README: all listed values are machine-learned estimates of what the stated method would give and should not be cited as calculations or measurements. Some random noise has been added.

The surrogate HSE06 functional places the binding energy (separated minus paired, all defects neutral) for a pair of adjacent defects in SiO2 comprising the Sc_i defect and Bi on the O sublattice at 3.69 eV.
The neutral-pair binding energy obtained with surrogate HSE06 for a complex of Sb substituting for O and the S-on-O substitution at nearest-neighbour separation in GeO2 (P3121) is -0.6 eV.
According to surrogate HSE06, the neutral complex binding energy for the P-on-O substitution and a single vanadium interstitial in adjacent positions in the anatase TiO2 lattice equals 2.9 eV.
Density functional theory with surrogate r2SCAN puts the work of separation after relaxation for the CuZn(110)-on-ZrN(001) (rock salt structure) interface carrying H impurities at 9.5e14 cm⁻² (remark: not checked against measurements) at 1.0 J/m².
For a vacancy with three Be and one Zn on neighbouring lattice sites in Ge, the surrogate HSE06 total neutral-cluster binding energy is 2.7 eV.
Checked the surrogate r2SCAN interface segregation energy (lowest-energy interface site minus semiconductor bulk site) for an interface between CoSi and Ge(111) containing a substitutional Bi atom (remark: an idealized interface) and got -1.0 eV.
The surrogate HSE06 interstitial trapping energy for silicon containing one Mo atom in an interstitial position attached to a dopant-vacancy complex of composition Ga3V (remark: all defects neutral) is about 2.5 eV.
What does surrogate HSE06 give for the pair dissociation energy (energy needed to split the neutral pair into isolated neutral defects) of hafnon, HfSiO4 in which an empty O lattice site has captured interstitial Co? about 3.5 eV.
This section concerns a film of Ag(001) on HfSi(111) (FeB structure) with 14.5 atoms of S per square nanometre at the interface (remark: this method has passed no lab check, and failed one on pairs that react), whose relaxed film-substrate work of separation in surrogate r2SCAN+rVV10 is 1.58 J/m².
Turning to the Rh/Ge(001) interface with P substituting for Ge (remark: an idealized interface), the surrogate r2SCAN solute segregation energy (energy with the dopant at its preferred interface site less that with it in the semiconductor) amounts to about -1.6 eV.
At the surrogate HSE06 level, the binding energy (drop in energy from two distant neutral defects to one neutral pair) for a pair of adjacent defects in SiGe, ordered as zinc blende (the real alloy is random) comprising Ni at a site normally held by Ge and one Ni atom in place of a host Si atom is 0.07 eV.
